Estimates for ideal, clean interfaces

Task: estimate the ML-estimated r2SCAN+rVV10 result for Fd-3m YPt2(110) on P63/mmc Ti3AlC2(0001).
Answer: work of separation 4.3 J/m²

Q: What does ML-estimated r2SCAN+rVV10 give for a SrTl(110) [Pm-3m]/Ba3SnO(110) [Pm-3m] junction?
A: The work of separation is 0.75 J/m².

Q: What does ML-estimated r2SCAN+rVV10 give for a V3S(100) [I-42m]/NbTe4(110) [P4/mcc] junction?
A: The work of separation is 2.14 J/m².

Task: estimate the ML-estimated r2SCAN+rVV10 result for a LiGa(110) [Fd-3m]/NiO(100) [Fm-3m] junction (remark: this method failed a lab check: work of separation).
Answer: work of separation 0.96 J/m²

Task: estimate the ML-estimated r2SCAN+rVV10 result for a VB2(10-11) [P6/mmm]/Ag2SO4(001) [Fddd] junction (remark: this method failed a lab check: work of separation).
Answer: work of separation 1.34 J/m²

Q: What does ML-estimated r2SCAN+rVV10 give for a NiSb(10-10) [P63/mmc]/NaBr(100) [Fm-3m] junction (remark: this method failed a lab check: work of separation)?
A: The work of separation is 0.22 J/m².

Q: What does ML-estimated r2SCAN+rVV10 give for a C(0001) [P63/mmc]/V2GaC(0001) [P63/mmc] junction?
A: The work of separation is 2.21 J/m².

Task: estimate the ML-estimated r2SCAN+rVV10 result for a Cu(100) [Fm-3m]/Gd2BiO2(103) [I4/mmm] junction.
Answer: work of separation 1.52 J/m²

Q: What does ML-estimated r2SCAN+rVV10 give for a W2C(101) [Pbcn]/NbN(10-12) [P-6m2] junction?
A: The work of separation is 4.97 J/m².

Q: What does ML-estimated r2SCAN+rVV10 give for a CaF2(110) [Fm-3m]/ZnGeP2(101) [I-42d] junction?
A: The work of separation is 0.61 J/m².

Task: estimate the ML-estimated r2SCAN+rVV10 result for P63/mmc Ti2AlN(0001) on P4/mbm Hf3Si2(111).
Answer: work of separation 4.27 J/m²

Q: What does ML-estimated r2SCAN+rVV10 give for a HfN(100) [Fm-3m]/BaSnO3(100) [Pm-3m] junction (remark: this method failed a lab check: work of separation)?
A: The work of separation is 2.92 J/m².

Task: estimate the ML-estimated r2SCAN+rVV10 result for a Pd3B(001) [Pnma]/V3B4(001) [Immm] junction.
Answer: work of separation 4.23 J/m²

Q: What does ML-estimated r2SCAN+rVV10 give for a TaB(001) [Cmcm]/Sc2Si2O7(110) [C2/m] junction (remark: this method failed a lab check: work of separation)?
A: The work of separation is 1.54 J/m².

Task: estimate the ML-estimated r2SCAN+rVV10 result for a Ta3B2(100) [P4/mbm]/AuSn4(001) [Ccce] junction.
Answer: work of separation 3.03 J/m²

Task: estimate the ML-estimated r2SCAN+rVV10 result for a Ti2C(100) [Fd-3m]/SiB3(100) [Imma] junction (remark: this method failed a lab check: work of separation).
Answer: work of separation 4.07 J/m²

Q: What does ML-estimated r2SCAN+rVV10 give for Cmcm LaRh(001) on Pm-3m YPt3(110)?
A: The work of separation is 3.98 J/m².

Q: What does ML-estimated r2SCAN+rVV10 give for a Ti3Se4(10-10) [P63/m]/Ni3C(01-12) [R-3c] junction?
A: The work of separation is 2.2 J/m².

Q: What does ML-estimated r2SCAN+rVV10 give for a ZrRu(100) [Pm-3m]/SrMg2Sb2(10-11) [P-3m1] junction (remark: this method failed a lab check: work of separation)?
A: The work of separation is 2.11 J/m².

Task: estimate the ML-estimated r2SCAN+rVV10 result for P213 PdGa(111) on Fd-3m Ge(111) (remark: this method failed a lab check: work of separation).
Answer: work of separation 2.57 J/m²

Q: What does ML-estimated r2SCAN+rVV10 give for P63/mmc PtSn(10-11) on Pnma PtGe(001)?
A: The work of separation is 2.3 J/m².

Q: What does ML-estimated r2SCAN+rVV10 give for a Sb(0001) [R-3m]/HoTe(100) [Fm-3m] junction?
A: The work of separation is 0.63 J/m².

Task: estimate the ML-estimated r2SCAN+rVV10 result for a TaMoN(001) [P4/nmm]/TaN(10-10) [P-62m] junction.
Answer: work of separation 2.42 J/m²

Task: estimate the ML-estimated r2SCAN+rVV10 result for a V2GaC(0001) [P63/mmc]/HfB12(110) [Fm-3m] junction.
Answer: work of separation 5.17 J/m²

Q: What does ML-estimated r2SCAN+rVV10 give for C2/m NbAs2(001) on Fm-3m HfC(100)?
A: The work of separation is 2.42 J/m².

Q: What does ML-estimated r2SCAN+rVV10 give for Fm-3m CaO(100) on I41/a SrMoO4(001)?
A: The work of separation is 0.51 J/m².

Q: What does ML-estimated r2SCAN+rVV10 give for a Ta2Se(001) [P4/nmm]/PtS(101) [P42/mmc] junction (remark: this method failed a lab check: work of separation)?
A: The work of separation is 0.72 J/m².

Q: What does ML-estimated r2SCAN+rVV10 give for a Sr2ZnN2(001) [I4/mmm]/KF(100) [Fm-3m] junction?
A: The work of separation is 0.89 J/m².

Task: estimate the ML-estimated r2SCAN+rVV10 result for a Cu(111) [Fm-3m]/LaNi2(110) [Fd-3m] junction.
Answer: work of separation 3.01 J/m²

Task: estimate the ML-estimated r2SCAN+rVV10 result for R32 Ni3Se2(01-12) on Fm-3m Pb(110).
Answer: work of separation 1.21 J/m²

Q: What does ML-estimated r2SCAN+rVV10 give for a CuSe2(001) [Pnnm]/SrO(100) [Fm-3m] junction (remark: this method failed a lab check: work of separation)?
A: The work of separation is 0.52 J/m².

Task: estimate the ML-estimated r2SCAN+rVV10 result for a FePd(001) [P4/mmm]/LiCl(100) [Fm-3m] junction (remark: this method failed a lab check: work of separation).
Answer: work of separation 0.65 J/m²